Estimates, from a fitted model

# ML-estimated Debye temperature [kelvin]; ML-estimated polycrystalline shear modulus [GPa]; ML-estimated volume per atom [Å³]; ML-estimated heat of formation [eV/at.]
Pb<sub>0.7</sub>Sn<sub>0.1</sub>Se<sub>0.9</sub>Te<sub>0.3</sub>: 155, 16.8, 29.2, -0.39
NbRhSi<sub>0.85</sub>Ge<sub>0.15</sub>: 457, 116, 14.67, -0.82
Eu<sub>0.297</sub>Co<sub>0.495</sub>Ni<sub>0.198</sub>Al<sub>1.01</sub>: 392, 61, 16.26, -0.49
FeCuBi3: 143, 18.8, 23.4, 0.10
Sr<sub>4</sub>O<sub>5</sub>: 390, 46.1, 16.59, -2.82
Ba<sub>3</sub>Nb<sub>2</sub>S<sub>8</sub>: 239, 20.3, 26.1, -1.73
LaMnZn3As3O9: 332, 32.0, 14.45, -1.93
CoSBr: 218, 19.0, 20.2, -0.56
LaRh<sub>2</sub>B<sub>2</sub>N: 386, 70, 12.89, -0.84
NbTe<sub>3</sub> (space group Pm-3m): 188, 24.9, 26.9, -0.41
Ag<sub>2</sub>Cd<sub>0.95</sub>Fe<sub>0.05</sub>Cl<sub>4</sub>: 146, 7.6, 23.6, -0.94
EuSi2Ni2: 328, 57, 15.84, -0.70
DyCo0.97Al2.03: 351, 51, 17.52, -0.53
Li<sub>4</sub>Sc<sub>2</sub>Tl<sub>2</sub>Mn: 237, 21.6, 19.62, -0.25
Tl<sub>0.9</sub>Zn<sub>0.1</sub>Sn: 127, 12.0, 28.4, 0.01
CuSn<sub>0.1667</sub>Si<sub>0.0083</sub>Ge<sub>0.1583</sub>C<sub>0.3333</sub>: 299, 46.4, 13.01, 0.25